Values estimated by a neural network.

[ML-DFT-r2SCAN] CRu4Ca3 (Pmmm): daylight transmission at 10 nm thickness = 38.7 %
[ML-r2SCAN+rVV10] CsYbTe₂ (No. 166): daylight transmission at 10 nm thickness = 86.5 %
[ML-DFT-r2SCAN] LaAu₃Ga₃ (No. 59): daylight transmission at 10 nm thickness = 23.5 %
[ML-DFT-r2SCAN] SrRu₂Ga₂B (No. 123): daylight transmission at 10 nm thickness = 35.8 %
[ML-DFT-r2SCAN] Y₂PtMg₁₆ (No. 6): daylight transmission at 10 nm thickness = 22.9 %
[ML-DFT-r2SCAN] Sc₅Pb₃Mn (No. 193): daylight transmission at 10 nm thickness = 28.2 %
[ML-r2SCAN+rVV10] Li₃Sc₃In₃Sn₂Se₁₂ (No. 166): daylight transmission at 10 nm thickness = 54.5 %
[ML-DFT-r2SCAN] VZn2Ir (P1): daylight transmission at 10 nm thickness = 16.2 %
[ML-DFT-r2SCAN] Ru₃Mg (No. 187): daylight transmission at 10 nm thickness = 10.0 %
[ML-DFT-r2SCAN] BaGa₂Si₂ (No. 63): daylight transmission at 10 nm thickness = 16.1 %
[ML-DFT-r2SCAN] Mg6GaCo2 (C2/c): daylight transmission at 10 nm thickness = 17.9 %
[ML-DFT-r2SCAN] LaNb₄VTe₂O₇ (No. 164): daylight transmission at 10 nm thickness = 39.9 %
[ML-DFT-r2SCAN] Ba₂Zn₂Mo₃ (No. 63): daylight transmission at 10 nm thickness = 20.4 %
[ML-DFT-r2SCAN] Ca₃Au₄Zn₂ (No. 12): daylight transmission at 10 nm thickness = 34.6 %
[ML-DFT-r2SCAN] V₈Ge (No. 139): daylight transmission at 10 nm thickness = 19.6 %
[ML-DFT-r2SCAN] TaAl₁₅In₂Rh₄ (No. 38): daylight transmission at 10 nm thickness = 14.7 %